# Properties predicted by machine learning for known or invented materials

Crystal; Space group; Case; Theory; Work function Φ [eV]
Y2Ge9 (yttrium germanide); Pmmn; (110) surface; ML-r²SCAN; 4.1